Surrogate-model predictions

I4/mmm NbGa3 (101)/P63/mmc La (0001) junction by ML-predicted r2SCAN+rVV10 => work of separation 2.93 J m⁻²
Pnnm InS (100)/F-43m GaAs (110) junction by ML-predicted r2SCAN+rVV10 => work of separation 0.78 J m⁻²
P42/mnm MgF2(110) on Fd-3m ZnGa2O4(111) by ML-predicted r2SCAN+rVV10 => work of separation 1.18 J m⁻²
Fm-3m Ir (100)/Pm-3m KMgF3 (100) junction by ML-predicted r2SCAN+rVV10 (remark: this method failed a lab check: work of separation) => work of separation 0.69 J m⁻²
Imma BaAg2 (011)/Pm-3m ScPd3 (111) junction by ML-predicted r2SCAN+rVV10 => work of separation 1.99 J m⁻²
R-3m B (10-11)/R-3c CaCO3 (0001) junction by ML-predicted r2SCAN+rVV10 => work of separation 1.81 J m⁻²
Fm-3m NbC(100) on P-3m1 PtS2(0001) by ML-predicted r2SCAN+rVV10 (remark: this method failed a lab check: work of separation) => work of separation 1.02 J m⁻²
Pm-3m CoGa (110)/P3121 BeF2 (10-10) junction by ML-predicted r2SCAN+rVV10 (remark: this method failed a lab check: work of separation) => work of separation 0.41 J m⁻²
P63/mmc Er (0001)/Pm-3m VTc (100) junction by ML-predicted r2SCAN+rVV10 => work of separation 4.07 J m⁻²
P-62m Pd2Ge (10-10)/C2/m NbAs2 (20-1) junction by ML-predicted r2SCAN+rVV10 => work of separation 2.37 J m⁻²
P63/mmc Be (0001)/R3m InSe (0001) junction by ML-predicted r2SCAN+rVV10 (remark: this method failed a lab check: work of separation) => work of separation 0.23 J m⁻²
Pm-3m YPt3 (100)/Fm-3m Co2FeAl (100) junction by ML-predicted r2SCAN+rVV10 => work of separation 5.44 J m⁻²
P63/mmc Be (0001)/P63/mmc Cr2AlC (0001) junction by ML-predicted r2SCAN+rVV10 => work of separation 4.95 J m⁻²
Im-3m Nb (111)/Fd-3m Si (110) junction by ML-predicted r2SCAN+rVV10 (remark: this method failed a lab check: work of separation) => work of separation 4.35 J m⁻²
P4/nmm TaMoN (001)/C2 Ni5Ge3 (100) junction by ML-predicted r2SCAN+rVV10 => work of separation 2.14 J m⁻²
Cmcm ZrTe5(010) on Fm-3m LuS(100) by ML-predicted r2SCAN+rVV10 => work of separation 0.74 J m⁻²
Pm-3m TbZn (111)/P6/mmm LaCu2 (0001) junction by ML-predicted r2SCAN+rVV10 => work of separation 2.66 J m⁻²
Pt(001) on YB6(111) (calcium hexaboride structure) by ML-predicted r2SCAN+rVV10 (remark: this method has passed no lab check, and failed one on pairs that react) => work of separation 3.63 J m⁻²
Fm-3m Co2MnSn (111)/Fm-3m Ag (100) junction by ML-predicted r2SCAN+rVV10 => work of separation 2.66 J m⁻²
Fm-3m Li3Sb(110) on Pnma Ca3SiO(001) by ML-predicted r2SCAN+rVV10 => work of separation 0.85 J m⁻²
P63/mmc AlTi4N3 (0001)/P-31c Ti3O (0001) junction by ML-predicted r2SCAN+rVV10 => work of separation 4.75 J m⁻²
Cmcm YGe3 (001)/Im-3m Na (100) junction by ML-predicted r2SCAN+rVV10 => work of separation 1.14 J m⁻²
Pm-3m MgPd (110)/Pm-3m LiTl (100) junction by ML-predicted r2SCAN+rVV10 => work of separation 1.58 J m⁻²
P63mc ZnS (10-10) [4H polytype]/I41/amd CaCrO4 (100) junction by ML-predicted r2SCAN+rVV10 => work of separation 0.57 J m⁻²